# Neural-network predictions for possibly hypothetical materials

## Mg4Mn4InGe3Ir12 in P21/m
ML-r²SCAN results
estimated band-gap energy: 0.00 eV